Values estimated by a neural network

[ML-r2SCAN+rVV10] Ba11Ge4Bi2TeO6 (C2, #5): magnetic moment per atom = 0.00 μB per atom
[ML-DFT-r2SCAN] NiCoY3 (C2/m, #12): magnetic moment per atom = 0.00 μB per atom